Within ML-r2SCAN+rVV10, C9H14N4O4 (P21) is found to have an enthalpy of formation of -0.3 eV atom⁻¹.

Mn15TcC8 (P3m1) was studied in ML-r²SCAN, where its enthalpy of formation equals 0.0 eV atom⁻¹.

Within ML-HSE06, RbTaTeO6 (P4122) is found to have an enthalpy of formation of -2.0 eV atom⁻¹.

Within ML-r²SCAN, Na6Ca2SiGeP7 (P-1) is found to have an enthalpy of formation of -0.7 eV atom⁻¹.

Eu2Ba2O(O2)3 (P4/nmm) was studied in ML-r2SCAN+rVV10, where its enthalpy of formation equals -2.6 eV atom⁻¹.

Within ML-r²SCAN, La8RhAl3 (Pmma) is found to have an enthalpy of formation of -0.4 eV atom⁻¹.

Cs2Tl2TiO4 (F222) was studied in ML-r2SCAN+rVV10, where its enthalpy of formation equals -2.0 eV atom⁻¹.

CrPd9Sn2 (P4/mmm) was studied in ML-r²SCAN, where its enthalpy of formation equals -0.4 eV atom⁻¹.

Y2TiWO7 (Imma) was studied in ML-r2SCAN+U, where its enthalpy of formation equals -3.3 eV atom⁻¹.

Within ML-r²SCAN, LaMgGa2Sb2 (P-3m1) is found to have an enthalpy of formation of -0.5 eV atom⁻¹.

CdZnSe2 (Pna21) was studied in ML-r²SCAN, where its enthalpy of formation equals -0.8 eV atom⁻¹.

Within ML-r2SCAN+rVV10, Dy2HgS4 (Pnma) is found to have an enthalpy of formation of -1.8 eV atom⁻¹.